Machine-learning estimates, not calculations

| formula | symmetry | case | method | result |
|---|---|---|---|---|
| zinc-blende InP | - | gallium at a phosphorus site beside carbon at a phosphorus site | surrogate HSE06 | neutral complex dissociation energy 1.19 eV |
| C | Fd-3m | interstitial Au diffusion, diamond-cubic, charge 0 | ML-HSE06 | rate-limiting migration barrier 5.12 eV |
| AlAs | F-43m | migration of interstitial Si, zinc-blende, charge +2 | estimated r2SCAN | migration energy 1.19 eV |
| wurtzite GaN | - | Co interstitial in charge state +3 | ML-r2SCAN | migration barrier 1.98 eV |
| YOF | R-3m | S in interstitial configuration carrying total charge -2, rhombohedral | ML-predicted r2SCAN | energy barrier for diffusion (excluding formation) 1.6 eV |
| bixbyite In2O3 | - | Be on In's site next to Ga on In's site | surrogate HSE06 | binding energy with the Fermi level at the conduction band's bottom -0.01 eV |
| bcc Ta | - | N_Ta + V_Ta complex | surrogate r2SCAN | long-range migration barrier 1.33 eV |
| Sc2O3 | Ia-3 | B in interstitial configuration carrying total charge -1, bixbyite | ML-predicted r2SCAN | long-range migration barrier 1.74 eV |